Machine-learning estimates, not calculations

{"formula": "4H-SiC", "case": "Sn_C-Li_i complex", "xc": "ML-predicted HSE06", "remark": "shallow levels aren't counted", "energy of the +2/+1 transition below the conduction band bottom [eV]": 2.86}
{"formula": "monoclinic HfO2", "case": "Nb on the Hf site next to a Cu_i interstitial", "xc": "ML-predicted HSE06", "remark": "shallow levels aren't counted", "ε(+1/0) above the valence band maximum [eV]": 4.09}